Bi3O2Te3 (I4/mmm), O migration by the vacancy mechanism, charge: -2, path: the easiest | ML-r2SCAN+rVV10 on a learned potential's paths | migration barrier 0.48 eV
Mn3NiAs4 (Pm), v_Mn migration, path: the easiest | ML-r2SCAN on a learned potential's paths | migration barrier 1.21 eV
Sr2CePtO6 (P21/c), Pt migration by the interstitial mechanism, charge: 2, path: the easiest | ML-r2SCAN on a learned potential's paths | migration barrier 1.13 eV
Pb2ZrTiO6 (I4mm), v_Pb migration, ion charge: 2, path: the easiest | ML-r2SCAN on a learned potential's paths | migration barrier 2.68 eV